Approximate values from a learned model for known or invented materials (not simulated directly)

When Pd(111) on ZrN(001) (rock salt structure) is calculated with ML-r²SCAN+rVV10 (remark: this method failed a lab check), the interfacial work of separation is 3.6 J m⁻².
When the Ce (001)–Ta$_{2}$O$_{5}$ (100) interface is calculated with ML-r²SCAN+rVV10 (remark: this method failed a lab check), the interfacial work of separation is 2.1 J m⁻².
When the Ir (001)–N-terminated Ta$_{2}$N (11−21) interface is calculated with ML-r²SCAN+rVV10 (remark: this method failed a lab check), the interfacial work of separation is 4.0 J m⁻².
We ran ML-r²SCAN+rVV10 on the Ga (010)–TiSi-terminated Ti$_{5}$Si$_{3}$ (10−11) interface (remark: this method failed a lab check) and found that its interfacial work of separation is 2.6 J m⁻².